# Machine-learning estimates for materials that may not exist (not first-principles results)

ML-r²SCAN+rVV10 on a learned potential's paths run on orthorhombic lead selenide (PbSe) [Pnma, orthorhombic], selenium vacancy migration, ion charge: -2, path: the easiest finished: migration barrier = 0.69 eV
ML-r²SCAN on a learned potential's paths run on tetragonal Zr2Co5GaB2 [P4/mbm, tetragonal], cobalt vacancy migration, path: the easiest finished: migration barrier = 2.33 eV
ML-r²SCAN on a learned potential's paths run on monoclinic beryllium perrhenate (BeRe2O8) [C2/m, monoclinic], rhenium vacancy migration, ion charge: 2, path: the easiest finished: migration barrier = 1.88 eV
ML-r²SCAN on a learned potential's paths run on ZrC [Fm-3m], C migration by the vacancy mechanism, path: the easiest finished: migration barrier = 4.24 eV
ML-r²SCAN on a learned potential's paths run on Cs2SnGe [I-4c2], Ge migration by the interstitial mechanism, path: the easiest finished: migration barrier = 0.43 eV
ML-HSE06 on a learned potential's paths run on cubic Hg2GeO4 [Fd-3m, cubic], mercury vacancy migration, ion charge: 2, path: the easiest finished: migration barrier = 0.63 eV
ML-r²SCAN on a learned potential's paths run on ZnSiAs2 [I-42d], Zn migration by the vacancy mechanism, charge: 2, path: the easiest finished: migration barrier = 1.31 eV
ML-r²SCAN on a learned potential's paths run on cubic V6InGe [Pm-3, cubic], germanium vacancy migration, path: the easiest finished: migration barrier = 1.73 eV
ML-r²SCAN on a learned potential's paths run on rhombohedral MgZnMn2O6 [R3, rhombohedral], oxygen vacancy migration, ion charge: -2, path: the easiest finished: migration barrier = 1.09 eV
ML-r²SCAN on a learned potential's paths run on orthorhombic V5Pt [Cmmm, orthorhombic], vanadium vacancy migration, path: the easiest finished: migration barrier = 0.64 eV
ML-HSE06 on a learned potential's paths run on tetragonal ZrSnO4 [I41/a, tetragonal], migration of the zirconium interstitial, ion charge: 4, path: the easiest finished: migration barrier = 2.52 eV
ML-HSE06 on a learned potential's paths run on BaTbAgTe3 [Cmcm], Ag migration by the interstitial mechanism, charge: 1, path: the easiest finished: migration barrier = 0.74 eV
ML-HSE06 on a learned potential's paths run on SrS [Fm-3m], S migration by the vacancy mechanism, charge: -2, path: the easiest finished: migration barrier = 1.85 eV
ML-r²SCAN on a learned potential's paths run on cubic Mo3In2C [P4132, cubic], indium vacancy migration, path: the easiest finished: migration barrier = 0.57 eV
ML-r²SCAN on a learned potential's paths run on hexagonal Ta2V3Ge [P63/mmc, hexagonal], germanium vacancy migration, path: the easiest finished: migration barrier = 1.72 eV
ML-r²SCAN on a learned potential's paths run on tetragonal Ca2Pt7AlP3 [I-4m2, tetragonal], migration of the calcium interstitial, path: the easiest finished: migration barrier = 0.99 eV
ML-r²SCAN on a learned potential's paths run on Y3FeC3 [Cmcm], Y migration by the vacancy mechanism, path: the easiest finished: migration barrier = 1.46 eV
ML-HSE06 on a learned potential's paths run on monoclinic Cs2MnP2Se6 [P21/c, monoclinic], migration of the manganese interstitial, ion charge: 1, path: the easiest finished: migration barrier = 0.93 eV
ML-r²SCAN on a learned potential's paths run on orthorhombic Ba2SrMoN4 [Fddd, orthorhombic], strontium vacancy migration, ion charge: 2, path: the easiest finished: migration barrier = 2.15 eV
ML-r²SCAN on a learned potential's paths run on monoclinic Ir3Zn [C2/m, monoclinic], iridium vacancy migration, path: the easiest finished: migration barrier = 2.25 eV
ML-HSE06 on a learned potential's paths run on LaVC2O6 [C2/c], La migration by the vacancy mechanism, charge: 1, path: the easiest finished: migration barrier = 2.25 eV
ML-HSE06 on a learned potential's paths run on cubic MgCd7Se8 [F-43m, cubic], migration of the magnesium interstitial, ion charge: 2, path: the easiest finished: migration barrier = 0.93 eV
ML-r²SCAN on a learned potential's paths run on monoclinic Ba3In2P4 [C2/c, monoclinic], indium vacancy migration, path: the easiest finished: migration barrier = 1.31 eV
ML-HSE06 on a learned potential's paths run on rhombohedral MgNiTi2O6 [R3, rhombohedral], titanium vacancy migration, ion charge: 2, path: the easiest finished: migration barrier = 2.38 eV
ML-r²SCAN on a learned potential's paths run on cubic Sr3Sn5O12 [Ia-3d, cubic], oxygen vacancy migration, path: the easiest finished: migration barrier = 1.02 eV
ML-r²SCAN on a learned potential's paths run on monoclinic MgAl2GeP4 [Pc, monoclinic], migration of the magnesium interstitial, ion charge: 2, path: the easiest finished: migration barrier = 0.62 eV
ML-HSE06 on a learned potential's paths run on orthorhombic Sr4CoNbO8 [Cmmm, orthorhombic], cobalt vacancy migration, ion charge: 2, path: the easiest finished: migration barrier = 2.85 eV
ML-r²SCAN on a learned potential's paths run on monoclinic Cd3La(CN2)2Cl5 [Cm, monoclinic], cadmium vacancy migration, ion charge: 2, path: the easiest finished: migration barrier = 0.65 eV
ML-r²SCAN+rVV10 on a learned potential's paths run on tetragonal Tb2OSe2 [P4/nmm, tetragonal], migration of the terbium interstitial, ion charge: 3, path: the easiest finished: migration barrier = 1.50 eV
ML-HSE06 on a learned potential's paths run on Bi2MgGeTe4 [Pmn21], Bi migration by the interstitial mechanism, charge: 1, path: the easiest finished: migration barrier = 0.44 eV
ML-HSE06 on a learned potential's paths run on CuZn3O(PO4)2 [C2/m], P migration by the vacancy mechanism, charge: 1, path: the easiest finished: migration barrier = 2.17 eV
ML-r²SCAN on a learned potential's paths run on cubic Sr2HfTiO6 [Fm-3m, cubic], strontium vacancy migration, ion charge: 2, path: the easiest finished: migration barrier = 3.98 eV